Estimated by a model fitted to DFT

estimated hybrid DFT (HSE06) run on monoclinic HfZrO4 (hafnium zirconate) (Pc), complex of an aluminum substitutional on zirconium and a scandium substitutional on zirconium, ordered arrangement of the alloy atoms (remark: shallow levels aren't counted) finished: transition level above valence band (0/-2) = 1.5 eV
ML-predicted hybrid DFT (HSE06) run on beta-Ga2O3 (C2/m), La on Ga's site next to Sc on Ga's site (remark: shallow levels aren't counted) finished: transition level above valence band (+1/0) = 0.58 eV
estimated hybrid DFT (HSE06) run on monoclinic zirconium oxide, complex of a germanium substitutional on zirconium and a lithium substitutional on zirconium (remark: shallow levels aren't counted) finished: transition level above valence band (0/-1) = 1.06 eV
ML-hybrid DFT (HSE06) run on m-hafnium dioxide, complex of a molybdenum substitutional on hafnium and the hafnium vacancy (remark: shallow levels aren't counted) finished: transition level above valence band (-3/-4) = 4.36 eV
ML-hybrid DFT (HSE06) run on InP (indium(III) phosphide), complex of a phosphorus-on-indium antisite defect and a carbon interstitial defect (remark: shallow levels aren't counted) finished: transition level above valence band (+2/+1) = 0.47 eV
ML-predicted hybrid DFT (HSE06) run on 4H-carborundum (P6_3mc), complex of a chlorine substitutional on carbon and a palladium substitutional on carbon (remark: shallow levels aren't counted) finished: transition level above valence band (+1/0) = 2.5 eV
estimated hybrid DFT (HSE06) run on bixbyite indium sesquioxide (Ia-3), complex of a nitrogen substitutional on oxygen and a cobalt interstitial defect (remark: shallow levels aren't counted) finished: transition level above valence band (+6/+4) = 0.4 eV
ML-estimated hybrid DFT (HSE06) run on β-Si3N4 (P63/m), vacancy of Si next to interstitial Na (remark: shallow levels aren't counted) finished: transition level above valence band (-1/-2) = 2.12 eV
surrogate hybrid DFT (HSE06) run on zinc-blende SiGe, complex of a boron substitutional on germanium and a ruthenium substitutional on silicon, ordered arrangement of the alloy atoms (remark: shallow levels aren't counted) finished: transition level above valence band (0/-1) = 0.83 eV
ML-hybrid DFT (HSE06) run on cubic boron nitride, complex of a zinc substitutional on boron and a manganese interstitial defect (remark: shallow levels aren't counted) finished: transition level above valence band (0/-1) = 4.92 eV
ML-predicted hybrid DFT (HSE06) run on alpha-aluminium oxide, complex of a carbon substitutional on oxygen and the oxygen self-interstitial (remark: shallow levels aren't counted) finished: transition level above valence band (+3/+2) = 2 eV
ML-estimated hybrid DFT (HSE06) run on wurtzite GaN (P63mc), Ag on Ga's site next to Y on Ga's site (remark: shallow levels aren't counted) finished: transition level above valence band (0/-1) = 0.92 eV
ML-estimated hybrid DFT (HSE06) run on quartz-type germanium oxide, complex of a beryllium substitutional on germanium and a phosphorus substitutional on germanium (remark: shallow levels aren't counted) finished: transition level above valence band (0/-1) = 2.25 eV
estimated hybrid DFT (HSE06) run on α-quartz silicon dioxide, complex of a fluorine interstitial defect and the oxygen self-interstitial (remark: shallow levels aren't counted) finished: transition level above valence band (0/-1) = 3.04 eV
surrogate hybrid DFT (HSE06) run on hafnon (hafnium orthosilicate), complex of a silver substitutional on silicon and a sulfur substitutional on oxygen (remark: shallow levels aren't counted) finished: transition level above valence band (+3/+2) = 1.47 eV
ML-estimated hybrid DFT (HSE06) run on zircon (ZrSiO4), complex of a tantalum substitutional on silicon and the silicon vacancy (remark: shallow levels aren't counted) finished: transition level above valence band (+1/0) = 1.86 eV